Surrogate-model predictions

When Mo diffusing interstitially in HfSiO4 (hafnium silicate) [I41/amd] (zircon-type, net charge +4) is calculated with ML-estimated r2SCAN, the migration barrier is 1.09 eV.
When Ag diffusing interstitially in Sc2O3 (scandium oxide) [Ia-3] (bixbyite, net charge 0) is calculated with estimated HSE06, the migration barrier is 1.16 eV.
We ran surrogate HSE06 on Sn migration by the interstitial mechanism in Si2N2O [Cmc21] (orthorhombic, charge +2) and found that its migration barrier is 0.95 eV.
We ran ML-estimated r2SCAN on Pt diffusing interstitially in ZrO2 (zirconia) [P21/c] (monoclinic, singly positive) and found that its migration barrier is 2.83 eV.
We ran ML-predicted r2SCAN on Y migration by the interstitial mechanism in GaSb [F-43m] (zinc-blende, charge +1) and found that its migration barrier is 1.35 eV.
When B migration by the interstitial mechanism in Si3N4 [P63/m] (β-phase, charge +3) is calculated with ML-predicted r2SCAN, the migration barrier is 0.6 eV.
When Be diffusing interstitially in Cu2O (cuprous oxide) [Pn-3m] (cuprite, doubly positive) is calculated with surrogate r2SCAN, the migration barrier is 0.53 eV.
When N diffusing interstitially in BeO (beryllium oxide) [P63mc] (wurtzite, singly positive) is calculated with estimated HSE06, the migration barrier is 2.31 eV.
We ran ML-HSE06 on Ni diffusing interstitially in Al2O3 (alumina) [C2/m] (θ-phase, singly positive) and found that its migration barrier is 0.16 eV.
We ran ML-estimated r2SCAN on vanadium diffusing interstitially in SiC (silicon carbide) [F-43m] (3C, net charge 0) and found that its migration barrier is 2.38 eV.
When migration of the Ta_Pt–V_Pt pair in Pt (platinum) [Fm-3m] (fcc) is calculated with ML-r2SCAN, the migration barrier is 1.42 eV.
We ran surrogate HSE06 on Nb diffusing interstitially in In2O3 (indium oxide) [Ia-3] (bixbyite, doubly positive) and found that its migration barrier is 1.84 eV.